Surrogate-model predictions

crystal, space group, case, theory, result
4H-SiC, P63mc, Be on C's site next to O on C's site, ML-predicted HSE06, binding energy (positive if they attract) (Be_C(-2) + O_C(0) → Be_C–O_C(-2)) 0.85 eV
polar orthorhombic HfO2, -, strontium in place of one hafnium atom beside aluminum in place of one hafnium atom, estimated HSE06, binding energy for all-neutral constituents 1.45 eV